Estimates, from a fitted model

-- ML-estimated shear modulus of DyAuO<sub>3</sub> is 62 GPa
-- ML-estimated highest Γ-point phonon frequency of NaCBrO is 48.3 THz
-- ML-estimated Debye θ of Re0.13Os0.87 is 366 kelvins
-- ML-estimated shear modulus of cubic Mn<sub>3</sub>Co<sub>2</sub>Si<sub>3</sub>O<sub>12</sub> (Ia-3d, #230) is 69 GPa